Surrogate-model predictions for possibly hypothetical materials:

When amorphous Dy$_2$Si$_2$O$_7$ deposited on GaN is calculated with ML-r2SCAN with hybrid band edges (remark: a learned potential made the glass; this method failed a lab check; 4f levels left out), the ΔE$_c$ (Dy$_2$Si$_2$O$_7$ minus GaN) is 2.8 eV.
When amorphous Ta$_{0.8}$Dy$_{0.2}$O$_{2.3}$ deposited on 4H-SiC is calculated with ML-r2SCAN with hybrid band edges (remark: a learned potential made the glass; this method failed a lab check; 4f levels left out), the ΔE$_c$ (Ta$_{0.8}$Dy$_{0.2}$O$_{2.3}$ minus 4H-SiC) is 0.3 eV.
When amorphous Nb0.9Be0.1O2.01N0.22 on GaN is calculated with ML-r2SCAN with hybrid band edges (remark: a learned potential made the glass; this method failed a lab check), the ΔE$_c$ (Nb$_{0.9}$Be$_{0.1}$O$_{2.01}$N$_{0.22}$ minus GaN) is 0.6 eV.
When amorphous AlYO$_3$ deposited on WSe$_2$ monolayer is calculated with ML-r2SCAN with hybrid band edges (remark: a learned potential made the glass; this method failed a lab check), the ΔE$_c$ (AlYO$_3$ minus WSe$_2$) is 2.3 eV.
We ran ML-r2SCAN with hybrid band edges on amorphous Al$_{0.6}$Nd$_{0.4}$O$_{1.5}$ deposited on WS$_2$ monolayer (remark: a learned potential made the glass; this method failed a lab check; 4f levels left out) and found that its ΔE$_c$ (Al$_{0.6}$Nd$_{0.4}$O$_{1.5}$ minus WS$_2$) is 2.8 eV.
We ran ML-r2SCAN with hybrid band edges on amorphous Lu0.8Hf0.2O1.6 on SiGe (remark: a learned potential made the glass; this method failed a lab check) and found that its ΔE$_c$ (Lu$_{0.8}$Hf$_{0.2}$O$_{1.6}$ minus SiGe) is 2.2 eV.
We ran ML-r2SCAN with hybrid band edges on amorphous Ca$_{0.6}$Hf$_{0.4}$O$_{1.4}$ deposited on 4H-SiC (remark: a learned potential made the glass; this method failed a lab check) and found that its ΔE$_c$ (Ca$_{0.6}$Hf$_{0.4}$O$_{1.4}$ minus 4H-SiC) is 0.1 eV.
We ran ML-r2SCAN with hybrid band edges on amorphous Al$_{0.6}$Nb$_{0.4}$O$_{1.9}$ deposited on 4H-SiC (remark: a learned potential made the glass; this method failed a lab check) and found that its ΔE$_c$ (Al$_{0.6}$Nb$_{0.4}$O$_{1.9}$ minus 4H-SiC) is 0.1 eV.
We ran ML-r2SCAN with hybrid band edges on amorphous Lu$_{0.7}$Ti$_{0.3}$O$_{1.65}$ deposited on 4H-SiC (remark: a learned potential made the glass; this method failed a lab check) and found that its ΔE$_c$ (Lu$_{0.7}$Ti$_{0.3}$O$_{1.65}$ minus 4H-SiC) is 0.1 eV.
We ran ML-r2SCAN with hybrid band edges on amorphous Zn$_{0.9}$Hf$_{0.1}$O$_{1.1}$ deposited on Si (remark: a learned potential made the glass; this method failed a lab check) and found that its ΔE$_c$ (Zn$_{0.9}$Hf$_{0.1}$O$_{1.1}$ minus Si) is -0.7 eV.
When amorphous Lu$_{0.9}$Zr$_{0.1}$O$_{1.33}$N$_{0.15}$ deposited on 4H-SiC is calculated with ML-r2SCAN with hybrid band edges (remark: a learned potential made the glass; this method failed a lab check), the ΔE$_c$ (Lu$_{0.9}$Zr$_{0.1}$O$_{1.33}$N$_{0.15}$ minus 4H-SiC) is 0.0 eV.
When amorphous Si$_{0.8}$B$_{0.2}$O$_{1.38}$N$_{0.35}$ deposited on WS$_2$ monolayer is calculated with ML-r2SCAN with hybrid band edges (remark: a learned potential made the glass; this method failed a lab check), the ΔE$_c$ (Si$_{0.8}$B$_{0.2}$O$_{1.38}$N$_{0.35}$ minus WS$_2$) is 2.6 eV.
We ran ML-r2SCAN with hybrid band edges on amorphous P$_{0.9}$Y$_{0.1}$O$_{2.4}$ deposited on WS$_2$ monolayer (remark: a learned potential made the glass; this method failed a lab check) and found that its ΔE$_c$ (P$_{0.9}$Y$_{0.1}$O$_{2.4}$ minus WS$_2$) is 2.6 eV.
When amorphous In$_{0.6}$Si$_{0.4}$O$_{1.46}$N$_{0.16}$ deposited on InAlAs$_2$ is calculated with ML-r2SCAN with hybrid band edges (remark: a learned potential made the glass; this method failed a lab check), the ΔE$_c$ (In$_{0.6}$Si$_{0.4}$O$_{1.46}$N$_{0.16}$ minus InAlAs$_2$) is -0.3 eV.
We ran ML-r2SCAN with hybrid band edges on amorphous YTiO$_3$ deposited on Si (remark: a learned potential made the glass; this method failed a lab check) and found that its ΔE$_c$ (YTiO$_3$ minus Si) is 0.9 eV.
When amorphous B$_{0.7}$La$_{0.3}$O$_{1.09}$N$_{0.27}$ deposited on GaSb is calculated with ML-r2SCAN with hybrid band edges (remark: a learned potential made the glass; this method failed a lab check), the ΔE$_c$ (B$_{0.7}$La$_{0.3}$O$_{1.09}$N$_{0.27}$ minus GaSb) is 2.9 eV.
When amorphous Ga$_{0.5}$Si$_{0.5}$O$_{1.5}$N$_{0.17}$ deposited on GaN is calculated with ML-r2SCAN with hybrid band edges (remark: a learned potential made the glass; this method failed a lab check), the ΔE$_c$ (Ga$_{0.5}$Si$_{0.5}$O$_{1.5}$N$_{0.17}$ minus GaN) is 1.9 eV.
We ran ML-r2SCAN with hybrid band edges on amorphous Si$_{0.1}$Ge$_{0.9}$O$_2$ deposited on GaP (remark: a learned potential made the glass; this method failed a lab check) and found that its ΔE$_c$ (Ge$_{0.9}$Si$_{0.1}$O$_2$ minus GaP) is 0.7 eV.
When amorphous Sc$_2$Ca$_2$O$_5$ deposited on 4H-SiC is calculated with ML-r2SCAN with hybrid band edges (remark: a learned potential made the glass; this method failed a lab check), the ΔE$_c$ (Sc$_2$Ca$_2$O$_5$ minus 4H-SiC) is 0.1 eV.
We ran ML-r2SCAN with hybrid band edges on amorphous Sc$_{0.7}$Pr$_{0.3}$O$_{1.5}$ deposited on GaN (remark: a learned potential made the glass; this method failed a lab check; 4f levels left out) and found that its ΔE$_c$ (Sc$_{0.7}$Pr$_{0.3}$O$_{1.5}$ minus GaN) is 1.7 eV.
We ran ML-r2SCAN with hybrid band edges on amorphous B$_{0.8}$Hf$_{0.2}$O$_{1.6}$ deposited on GaN (remark: a learned potential made the glass; this method failed a lab check) and found that its ΔE$_c$ (B$_{0.8}$Hf$_{0.2}$O$_{1.6}$ minus GaN) is 3.8 eV.
When amorphous Mg0.7Ge0.3O1.3 on GaN is calculated with ML-r2SCAN with hybrid band edges (remark: a learned potential made the glass; this method failed a lab check), the ΔE$_c$ (Mg$_{0.7}$Ge$_{0.3}$O$_{1.3}$ minus GaN) is 1.1 eV.
When amorphous In$_{0.7}$Si$_{0.3}$O$_{1.65}$ deposited on WS$_2$ monolayer is calculated with ML-r2SCAN with hybrid band edges (remark: a learned potential made the glass; this method failed a lab check), the ΔE$_c$ (In$_{0.7}$Si$_{0.3}$O$_{1.65}$ minus WS$_2$) is -0.6 eV.
When amorphous Y$_{0.6}$P$_{0.4}$O$_{1.16}$N$_{0.5}$ deposited on 4H-SiC is calculated with ML-r2SCAN with hybrid band edges (remark: a learned potential made the glass; this method failed a lab check), the ΔE$_c$ (Y$_{0.6}$P$_{0.4}$O$_{1.16}$N$_{0.5}$ minus 4H-SiC) is 1.4 eV.
We ran ML-r2SCAN with hybrid band edges on amorphous Ga$_{0.7}$Hf$_{0.3}$O$_{1.65}$ deposited on WS$_2$ monolayer (remark: a learned potential made the glass; this method failed a lab check) and found that its ΔE$_c$ (Ga$_{0.7}$Hf$_{0.3}$O$_{1.65}$ minus WS$_2$) is 0.5 eV.
We ran ML-r2SCAN with hybrid band edges on amorphous Ta0.8Tb0.2O2.3 on GaN (remark: a learned potential made the glass; this method failed a lab check; 4f levels left out) and found that its ΔE$_c$ (Ta$_{0.8}$Tb$_{0.2}$O$_{2.3}$ minus GaN) is 1.4 eV.
We ran ML-r2SCAN with hybrid band edges on amorphous Si$_{0.6}$Sc$_{0.4}$O$_{1.8}$ deposited on 4H-SiC (remark: a learned potential made the glass; this method failed a lab check) and found that its ΔE$_c$ (Si$_{0.6}$Sc$_{0.4}$O$_{1.8}$ minus 4H-SiC) is 2.1 eV.
When amorphous Y$_{0.8}$Ta$_{0.2}$Se$_{1.7}$ deposited on Si$_3$Ge is calculated with ML-r2SCAN with hybrid band edges (remark: a learned potential made the glass; this method failed a lab check), the ΔE$_c$ (Y$_{0.8}$Ta$_{0.2}$Se$_{1.7}$ minus Si$_3$Ge) is 1.1 eV.
When amorphous Ti$_{0.6}$Ga$_{0.4}$O$_{1.1}$N$_{0.47}$ deposited on InP is calculated with ML-r2SCAN with hybrid band edges (remark: a learned potential made the glass; this method failed a lab check), the ΔE$_c$ (Ti$_{0.6}$Ga$_{0.4}$O$_{1.1}$N$_{0.47}$ minus InP) is 1.2 eV.
We ran ML-r2SCAN with hybrid band edges on amorphous Nd$_{0.6}$Tb$_{0.4}$O$_{1.5}$ deposited on InAlAs$_2$ (remark: a learned potential made the glass; this method failed a lab check; 4f levels left out) and found that its ΔE$_c$ (Nd$_{0.6}$Tb$_{0.4}$O$_{1.5}$ minus InAlAs$_2$) is 1.6 eV.
When amorphous Dy$_{0.8}$Hf$_{0.2}$O$_{1.6}$ deposited on GaN is calculated with ML-r2SCAN with hybrid band edges (remark: a learned potential made the glass; this method failed a lab check; 4f levels left out), the ΔE$_c$ (Dy$_{0.8}$Hf$_{0.2}$O$_{1.6}$ minus GaN) is 1.4 eV.
When amorphous La$_{0.9}$In$_{0.1}$O$_{1.5}$ deposited on 4H-SiC is calculated with ML-r2SCAN with hybrid band edges (remark: a learned potential made the glass; this method failed a lab check), the ΔE$_c$ (La$_{0.9}$In$_{0.1}$O$_{1.5}$ minus 4H-SiC) is -0.2 eV.